Machine-learning estimates, not calculations

| formula | space group | case | method | result |
|---|---|---|---|---|
| monoclinic hafnium oxide | P21/c | pair made of F incorporated on the O sublattice and an interstitial K atom | ML-HSE06 | pairing energy for F_O′ + K_i′ ⇌ (F_O–K_i)′′ (energy cost of separating the pair) 0.69 eV |
| zircon (ZrSiO4) | - | pair made of Ag incorporated on the Zr sublattice and Hf incorporated on the Zr sublattice | ML-HSE06 | pairing energy for Ag_Zr′′ + Hf_Zr^× ⇌ (Ag_Zr–Hf_Zr)′′ (energy cost of separating the pair) 0.1 eV |
| alpha-quartz SiO2 | P3221 | P on Si's site next to Sr on Si's site | estimated HSE06 | pairing energy for Fermi energy at mid-gap (energy cost of separating the pair) 2.58 eV |
| gallium nitride | - | pair made of C incorporated on the Ga sublattice and an interstitial Li atom | ML-HSE06 | pairing energy for Fermi energy at the conduction band edge (energy cost of separating the pair) 0.95 eV |
| α-tin monoxide | P4/nmm | pair made of Cl incorporated on the O sublattice and an interstitial Cl atom | ML-predicted HSE06 | pairing energy for neutral defects (energy cost of separating the pair) 0.86 eV |
| beta-Ga2O3 | C2/m | Al on Ga's site next to Sc on Ga's site | ML-estimated HSE06 | pairing energy for Al_Ga^× + Sc_Ga^× ⇌ (Al_Ga–Sc_Ga)^× (energy cost of separating the pair) 0.02 eV |
| cadmium telluride | - | pair made of C incorporated on the Te sublattice and Ti incorporated on the Cd sublattice | ML-estimated HSE06 | pairing energy for C_Te′′ + Ti_Cd^× ⇌ (C_Te–Ti_Cd)′′ (energy cost of separating the pair) 0.28 eV |
| silicon | - | pair made of an interstitial Cr atom and an interstitial H atom | ML-HSE06 | pairing energy for Cr_i^• + H_i′ ⇌ (Cr_i–H_i)^× (energy cost of separating the pair) 1.61 eV |
| gallium arsenide | - | pair made of In incorporated on the Ga sublattice and an interstitial Fe atom | ML-HSE06 | pairing energy for Fermi energy at the conduction band edge (energy cost of separating the pair) 0.03 eV |
| ordered Hf0.5Zr0.5O2 | Pc | pair made of B incorporated on the Hf sublattice and W incorporated on the Hf sublattice, chemically ordered alloy | surrogate HSE06 | pairing energy for B_Hf′ + W_Hf′ ⇌ (B_Hf–W_Hf)′′ (energy cost of separating the pair) 0.14 eV |
| CuAu-I ordered In0.5Ga0.5As | - | pair made of K incorporated on the Ga sublattice and Ta incorporated on the In sublattice, chemically ordered alloy | estimated HSE06 | pairing energy for Fermi energy at the conduction band edge (energy cost of separating the pair) 0.84 eV |
| wurtzite AlN | P63mc | As on N's site next to B on Al's site | surrogate HSE06 | pairing energy for As_N^•• + B_Al^• ⇌ (As_N–B_Al)^••• (energy cost of separating the pair) 2.03 eV |
| rutile tin dioxide | - | pair made of Li incorporated on the Sn sublattice and Zn incorporated on the Sn sublattice | estimated HSE06 | pairing energy for Fermi energy at the conduction band edge (energy cost of separating the pair) -2.03 eV |
| bixbyite In2O3 | Ia-3 | Ga on In's site next to interstitial K | ML-predicted HSE06 | pairing energy for neutral defects (energy cost of separating the pair) 0.26 eV |
| α-quartz germanium dioxide | - | pair made of S incorporated on the O sublattice and a Ge vacancy defect | ML-predicted HSE06 | pairing energy for S_O^× + v_Ge′′ ⇌ (S_O–v_Ge)′′ (energy cost of separating the pair) 3.25 eV |
| α-alumina | R-3c | pair made of Be incorporated on the Al sublattice and Mn incorporated on the Al sublattice | ML-estimated HSE06 | pairing energy for Be_Al′ + Mn_Al^× ⇌ (Be_Al–Mn_Al)′ (energy cost of separating the pair) 0.28 eV |
| cuprite (cuprous oxide) | - | pair made of F incorporated on the O sublattice and Sc incorporated on the Cu sublattice | ML-predicted HSE06 | pairing energy for F_O′ + Sc_Cu^• ⇌ (F_O–Sc_Cu)^× (energy cost of separating the pair) 1.05 eV |
| diamond (carbon) | - | pair made of a substitutional N atom and an interstitial vanadium atom | ML-predicted HSE06 | pairing energy for N_C^× + vanadium_i^• ⇌ (N_C–vanadium_i)^• (energy cost of separating the pair) 3.05 eV |
| zinc selenide | - | pair made of C incorporated on the Zn sublattice and Sn incorporated on the Zn sublattice | ML-predicted HSE06 | pairing energy for Fermi energy at the conduction band edge (energy cost of separating the pair) 0.61 eV |
| diamond-cubic Ge | Fd-3m | Bi on Ge's site next to a vacancy of Ge | ML-HSE06 | pairing energy for neutral defects (energy cost of separating the pair) 1.91 eV |
| A-lanthanum oxide | - | pair made of Cl incorporated on the O sublattice and an interstitial Na atom | estimated HSE06 | pairing energy for Cl_O^••• + Na_i^• ⇌ (Cl_O–Na_i)^•••• (energy cost of separating the pair) -0.21 eV |
| rhombohedral perovskite lanthanum aluminate | - | pair made of Be incorporated on the La sublattice and Ca incorporated on the La sublattice | estimated HSE06 | pairing energy for Be_La^× + Ca_La′ ⇌ (Be_La–Ca_La)′ (energy cost of separating the pair) 0.12 eV |
| h-BN | P63/mmc | Al on B's site next to Ni on B's site | ML-predicted HSE06 | pairing energy for neutral defects (energy cost of separating the pair) 0.32 eV |
| rutile titanium dioxide | P42/mnm | pair made of an O antisite on the Ti site and an interstitial C atom | ML-predicted HSE06 | pairing energy for Fermi energy at mid-gap (energy cost of separating the pair) 1.72 eV |
| zinc oxide | - | pair made of an O vacancy defect and an interstitial Be atom | ML-estimated HSE06 | pairing energy for Fermi energy at the conduction band edge (energy cost of separating the pair) 0.34 eV |
| cubic yttrium oxide | Ia-3 | pair made of Zn incorporated on the Y sublattice and an Y vacancy defect | ML-HSE06 | pairing energy for Zn_Y′ + v_Y′′ ⇌ (Zn_Y–v_Y)′′′ (energy cost of separating the pair) 0.3 eV |
| 4H-silicon carbide | P63mc | pair made of Br incorporated on the Si sublattice and a C antisite on the Si site | estimated HSE06 | pairing energy for Br_Si^•• + C_Si^× ⇌ (Br_Si–C_Si)^•• (energy cost of separating the pair) 0.56 eV |
| disilicon dinitride oxide | Cmc21 | pair made of Sn incorporated on the Si sublattice and Sr incorporated on the Si sublattice | ML-estimated HSE06 | pairing energy for Sn_Si^× + Sr_Si′′ ⇌ (Sn_Si–Sr_Si)′′ (energy cost of separating the pair) 0.14 eV |
| antiferrodistortive strontium titanate | - | pair made of Li incorporated on the Sr sublattice and Na incorporated on the Ti sublattice | estimated HSE06 | pairing energy for Li_Sr′ + Na_Ti′′′ ⇌ (Li_Sr–Na_Ti)′′′′ (energy cost of separating the pair) 0.08 eV |
| InGaZnO4 | P2/m | Mg on In's site next to Ti on Zn's site, an ordered alloy | ML-HSE06 | pairing energy for Fermi energy at the valence band edge (energy cost of separating the pair) 0.1 eV |
| 2H-MoS2 | P63/mmc | Hf on Mo's site next to Ta on Mo's site | estimated HSE06 | pairing energy for Hf_Mo^× + Ta_Mo′ ⇌ (Hf_Mo–Ta_Mo)′ (energy cost of separating the pair) -0.03 eV |